Values estimated by a neural network for real and hypothetical materials (not first-principles results).

## BiPt<sub>9</sub>Y<sub>2</sub> (P4/mmm)
ML-DFT-r2SCAN results
ε″ (interband, 1.25 eV): 30.1